A fitted model's guesses for materials that may not exist (not calculations):

When amorphous Ge15Sb24S61 is calculated with ML-r2SCAN+D3 (remark: a learned potential made the glass), the formation energy is -0.2 eV/atom.
When Sc2IrGe (P2_1/m) is calculated with ML-r²SCAN, the predicted band gap is 0.0 eV.
When lutetium monosulfide (100) on a Ba4As2O (001) substrate is calculated with ML-r2SCAN+rVV10 (remark: this method failed a lab check), the work of separation is 0.7 J/m².
When SnBa2V2O8 (P-1) is calculated with ML-HSE06, the predicted band gap is 3.6 eV.
When the antimony/InAlP2 (001) contact is calculated with ML-r²SCAN, the interface energy is 0.6 J/m².
When palladium (100) on a molybdenum (100) substrate is calculated with ML-r2SCAN+rVV10 (remark: this method failed a lab check), the work of separation is 4.9 J/m².
We ran ML-r²SCAN on Sr2AuAs (R-3m) and found that its predicted band gap is 0.9 eV.
We ran ML-r2SCAN+rVV10 on the hafnium silicate (100) (zircon structure)–strontium (001) interface (remark: this method failed a lab check) and found that its work of separation is 0.9 J/m².